# Values estimated by a neural network for real and hypothetical materials (not first-principles results)

* triclinic InGa3Si2S10 (space group P-1, #2), T/K = 300: ML-r²SCAN+rVV10 κL (isotopically pure) 2.52 W/m-K
* Ba3Al2As2 (space group Immm), neutral As vacancy, As-rich: ML-r²SCAN energy of formation 3.34 eV
* orthorhombic PdPt2Cu (space group Imma, #74): ML-r²SCAN electron-phonon resistivity at 300 K 8.2 uOhm cm
* orthorhombic GeRuO4 (space group Cmmm, #65), (010) facet: ML-RPBE ΔE_ads(CO) at the RPBE level -0.75 eV
* cubic HfFe (space group P2_13, #198): ML-r²SCAN electron-phonon resistivity at 300 K 43.7 uOhm cm
* monoclinic GeRu2Se4 (space group C2/m, #12): ML-PBEsol electron-phonon resistivity at 300 K 123 uOhm cm
* monoclinic CdZn2Se3 (space group Cc, #9): ML-r²SCAN+rVV10 effective mass of a hole (m*h) 0.70 mₑ
* tetragonal Zn2BeO3 (space group P4_2/mnm, #136), (310) facet, from the bulk band edges: ML-HSE06 ionization potential (IP) 7.09 eV
* orthorhombic Ir2CuSi (space group Cmcm, #63), (010) facet: ML-r²SCAN work function φ 5.00 eV
* monoclinic LiSbS2 (space group C2/c, #15), Mg replacing Li (Mg_Li), under the most favorable growth conditions for the defect: ML-r²SCAN with HSE06 band edges (remark: further charges may be stable) formation energy for EF in the middle of the band gap 0.40 eV
* orthorhombic YInO3 (yttrium indium oxide) (space group Pnma, #62), T/K = 300: ML-r²SCAN κL (isotopically pure) 2.28 W/m-K
* tetragonal Bi2Ag2O2SSe (space group P4mm, #99): ML-r²SCAN static relative permittivity 107
* B2 TlCl(100) with a rhombohedral NaYS2(10-14) overlayer: ML-r²SCAN+rVV10 (remark: this method failed a lab check) work of separation per unit area 0.37 J/m2
* orthorhombic Fe7Te4IrO20 (space group Cmcm, #63): ML-r²SCAN+U effective mass of a hole (m*h) 8.9 mₑ
* Ga2O3–Al2O3–SiO2 glass (68.2 mol% Ga2O3, 18.7 mol% Al2O3, 13.1 mol% SiO2): ML-r²SCAN+rVV10 (remark: a learned potential made the glass) material density 4.61 g/cm^3
* monoclinic La2BiV2O8(PO4) (space group C2/c, #15): ML-r²SCAN static relative permittivity 20.2
* tetragonal FeIr3Ga2 (space group P4/mmm, #123): ML-r²SCAN, quasi-harmonic to first order r2SCAN-calculated average linear thermal expansivity at T = 300 K 8.8 10⁻⁶/K
* trigonal Sb3AsSe5S (space group P3m1, #156), (10-11) facet: ML-r²SCAN+rVV10 specific surface energy 0.32 J/m2
* amorphous SiO2/HfO2 with a mixed-oxide dipole layer (75% Ho, 25% Dy): ML-r²SCAN (remark: a learned potential made the glass; this method failed a lab check; the HfO2 is largely crystalline) change in threshold voltage -0.352 V
* orthorhombic TlCuZn2As2S6 (space group I222, #23): ML-r²SCAN and r²SCAN+rVV10 static relative permittivity 15.6
* Ga4TiSe9 (space group P4): ML-r²SCAN+rVV10 shear elastic modulus 20.2 GPa
* orthorhombic GdAuAs2 (space group Pnma, #62): ML-HSE06 predicted electronic band gap 0.00 eV
* PaPu2Ba5 (space group Pnma): ML-HSE06 predicted electronic band gap 0.00 eV
* amorphous SiO2/HfO2 with a mixed-oxide dipole layer (50% Li, 50% La): ML-r²SCAN (remark: a learned potential made the glass; this method failed a lab check; the HfO2 is largely crystalline) change in threshold voltage -0.775 V
* orthorhombic Sr2MnV6RhO17 (space group Fmm2, #42): ML-HSE06 predicted electronic band gap 1.70 eV
* single-layer TiS3 supported on ZrTe2: ML-r²SCAN+rVV10 with HSE06 band edges (remark: this method failed a lab check) n-type barrier height 0.42 eV
* rhombohedral Rb4CdSb2 (space group R-3m, #166), Rb-site vacancy (V_Rb): ML-r²SCAN with HSE06 band edges (remark: further charges may be stable) acceptor level (1-/0) above Ev 0.52 eV
* single-layer GaSe supported on NiSi2(110): ML-r²SCAN+rVV10 unrelaxed W_sep 0.33 J/m2
* monoclinic HgSi4H2F (space group C2/m, #12): ML-r²SCAN+rVV10 shear elastic modulus 17.9 GPa
* cubic YPtNbO6 (space group F-43m, #216): ML-r²SCAN predicted electronic band gap 1.71 eV
* Ag2Se2O7 (space group P-1), (112) surface, from the bulk band edges: ML-r²SCAN ionization potential (IP) 7.11 eV
* Sn dissolved in Mo at 550 K: ML-r²SCAN segregation free energy at grain boundaries (ΔF_seg) -0.93 eV